Estimated by a model fitted to DFT

Compound & Functional & Remark & Ideal work of separation [J m-2] \\
\hline
Ir(100) on Sn(100) & surrogate r2SCAN+rVV10 & - & 3.9 \\
Pb(110) on Nb$_5$N$_6$(10-10) & surrogate r2SCAN+rVV10 & - & 1.9 \\
Nb(100) on TiRu(110) & surrogate r2SCAN+rVV10 & - & 4.1 \\
Pm-3n Nb3Sn(111) on P63/mmc La(0001) & surrogate r2SCAN+rVV10 & - & 2.7 \\
Pm-3m LaB6(111) on Fm-3m ScB12(111) & surrogate r2SCAN+rVV10 & - & 3.6 \\
Ta(110) on monoclinic HfO$_2$(10-1) & surrogate r2SCAN+rVV10 & this method failed a lab check: work of separation & 2.2 \\
ThN(100) on YSe(100) & surrogate r2SCAN+rVV10 & - & 1 \\
TaS$_2$(0001) on ThSe$_2$(001) & surrogate r2SCAN+rVV10 & this method failed a lab check: work of separation & 0.7 \\
TbHg(110) on ZnTe(110) & surrogate r2SCAN+rVV10 & this method failed a lab check: work of separation & 1.3 \\
TiTe$_2$(0001) on Co$_2$AlSi$_2$(01-11) & surrogate r2SCAN+rVV10 & - & 0.7 \\
I4/mcm Ta5Ge3(110) on P4/mmm K2PdCl4(100) & surrogate r2SCAN+rVV10 & this method failed a lab check: work of separation & 1.3 \\
Fm-3m NiSi2(111) on P63/mmc Be(0001) & surrogate r2SCAN+rVV10 & - & 2.2 \\
KPrO$_2$(10-14) on SrNb$_2$O$_6$(010) & surrogate r2SCAN+rVV10 & - & 1 \\
Mo(110) on Co$_2$MnAl(100) & surrogate r2SCAN+rVV10 & - & 4.9 \\
Im-3m V(100) on Fm-3m HoAs(100) & surrogate r2SCAN+rVV10 & - & 2.6 \\
Ir$_2$Si(001) on VNi$_3$(112) & surrogate r2SCAN+rVV10 & - & 4.4 \\